Estimated by a model fitted to DFT

estimated r2SCAN+rVV10 run on CuAu3 (100) (Pm-3m)/WSi2 (001) (I4/mmm) interface finished: work per unit area to separate the interface into two free surfaces = 3 J/m2
estimated r2SCAN+rVV10 run on V3B4 (001) (Immm)/CsAu (110) (Pm-3m) interface (remark: this method failed a lab check: work of separation) finished: work per unit area to separate the interface into two free surfaces = 1.3 J/m2
estimated r2SCAN+rVV10 run on I-4 ZnGa2Te4(100) on P63cm YInO3(10-10) finished: work per unit area to separate the interface into two free surfaces = 0.4 J/m2
estimated r2SCAN+rVV10 run on Pm-3m ZrRh3(100) on P-4m2 CdZnTe2(001) [zincblende (100)] (remark: this method failed a lab check: work of separation) finished: work per unit area to separate the interface into two free surfaces = 2.1 J/m2
estimated r2SCAN+rVV10 run on YScO3 (110) (Pnma)/BaNiO3 (10-10) (P6_3/mmc) interface finished: work per unit area to separate the interface into two free surfaces = 1.3 J/m2
estimated r2SCAN+rVV10 run on CoSi2 (111) (Fm-3m)/AlP (111)A (F-43m) interface (remark: this method failed a lab check: work of separation) finished: work per unit area to separate the interface into two free surfaces = 1.8 J/m2
estimated r2SCAN+rVV10 run on NbB2 (0001) (P6/mmm)/BN (100) (F-43m) interface (remark: this method failed a lab check: work of separation) finished: work per unit area to separate the interface into two free surfaces = 4.6 J/m2
estimated r2SCAN+rVV10 run on Zr2InN (0001) (P6_3/mmc)/LaAsTe (001) (Pnma) interface (remark: this method failed a lab check: work of separation) finished: work per unit area to separate the interface into two free surfaces = 1.9 J/m2
estimated r2SCAN+rVV10 run on MoTe2 (0001) (P6_3/mmc)/CsAgO (110) (I4/m) interface finished: work per unit area to separate the interface into two free surfaces = 0.3 J/m2
estimated r2SCAN+rVV10 run on Ba2SnO4 (001) (I4/mmm)/MgSe2 (100) (Pa-3) interface finished: work per unit area to separate the interface into two free surfaces = 0.4 J/m2
estimated r2SCAN+rVV10 run on NbSb2 (10-1) (C2/m)/LiPd (10-11) (P-6m2) interface finished: work per unit area to separate the interface into two free surfaces = 2 J/m2
estimated r2SCAN+rVV10 run on Ia-3 Ho2O3(110) on Ia-3 Y2O3(110) finished: work per unit area to separate the interface into two free surfaces = 3 J/m2
estimated r2SCAN+rVV10 run on TlErS2 (0001) (R-3m)/GaN (100) (F-43m) interface finished: work per unit area to separate the interface into two free surfaces = 0.7 J/m2
estimated r2SCAN+rVV10 run on ErMg (111) (Pm-3m)/BN (110) (F-43m) interface (remark: this method failed a lab check: work of separation) finished: work per unit area to separate the interface into two free surfaces = 1.9 J/m2
estimated r2SCAN+rVV10 run on FeNi3 (100) (Pm-3m)/NdSe (100) (Fm-3m) interface finished: work per unit area to separate the interface into two free surfaces = 2.5 J/m2
estimated r2SCAN+rVV10 run on film of Zr (0001) on Re-terminated ReB2 (0001) (remark: this method has passed no lab check, and failed one on pairs that react) finished: reversible work per unit area to separate the interface into two free surfaces = 4.8 J/m2